# Predictions of a model fitted to DFT for possibly hypothetical materials

When Y6In2N [Fm-3m] is calculated with ML-r²SCAN (remark: without LO-TO splitting), the maximum zone-center phonon frequency (no LO-TO splitting) is 370 cm⁻¹.

We ran ML-r²SCAN on YBiO4 [P4/nbm] and found that its static dielectric constant ε0 is 21.7.

When Sn3Rh on amorphous ZrO2 is calculated with ML-r²SCAN (remark: a learned potential made the glass; this method failed a lab check), the effective work function is 4.25 eV.

We ran ML-r²SCAN on SrCaZn2Ge2 [P-3m1] and found that its compression modulus is 54 GPa.

We ran ML-r²SCAN on La6CoSn2 [I-4m2] and found that its plasma frequency is 1.80 eV.

We ran ML-r²SCAN on the neutral Se vacancy (V_Se) in CaNi3Se4 [P-6m2] (in the selenium-rich limit) and found that its E_f is 2.09 eV.

When Ti2AlC on top of ZnO(0001) is calculated with ML-r²SCAN, the energy per unit interface area is -4.74 J/m².

When Sr4GeTe2 [Pnma] is calculated with ML-HSE06, the predicted band-gap energy is 0.85 eV.

When non-crystalline Al0.48Si0.31Hf0.14Mg0.07O1.69 is calculated with ML-r²SCAN (remark: a learned potential made the glass), the static dielectric constant is 8.1.

We ran ML-r2SCAN+U and HSE06 on Sr2YPuO6 [P21/c] and found that its static dielectric constant ε0 is 18.5.

We ran ML-r²SCAN on Hf5Mg5Sn6 (011) [Amm2] and found that its surface energy γ is 1.07 J/m².

We ran ML-r2SCAN+rVV10 on a cubic Si(100)/cubic BaSnO3(110) stack (remark: this method failed a lab check) and found that its ideal work of separation is 2.28 J/m².

We ran ML-r2SCAN+rVV10 on 1L WSi2N4/TaC(100) and found that its work of adhesion W_adh for rigid separation is 0.44 J/m².

We ran ML-r²SCAN on Ga in dilute solid solution in Pu (plutonium) [Im-3m] and found that its dissolution energy from the elemental solute is -0.89 eV.

When non-crystalline Si0.11O0.74H0.15 (1.831 g/cc) is calculated with ML-r2SCAN+rVV10 (remark: a learned potential made the glass), the formation energy E_f is -1.72 eV per atom.

We ran ML-r²SCAN on non-crystalline Fe0.26W0.21B0.18P0.35 (remark: a learned potential made the glass) and found that its density is 8.81 g/cm^3.